Surrogate-model predictions for real and hypothetical materials (not simulated directly)

Crystal & Symmetry & Method & Remark & Result \\
\hline
fcc Ag(100)/tetragonal AlGaAs$_2$(100) [zincblende (110)] interface & - & ML-r2SCAN+rVV10 with HSE06 band edges & this method failed a lab check & n-SBH 1.0 eV \\
monoclinic SrLaNbVO$_6$ & Pc, monoclinic & ML-r2SCAN+U & - & average electron effective mass 3 m_0 \\
rhombohedral MgPdF$_6$(01$\bar{1}$2) on a hexagonal BN(0001) substrate & - & ML-r2SCAN+rVV10 & this method failed a lab check & work of interfacial separation 0.2 J m⁻² \\
monoclinic Ca$_4$Ga$_5$As & Cm, monoclinic & ML-DFT (r2SCAN) & - & formation energy per atom -0.7 eV atom⁻¹ \\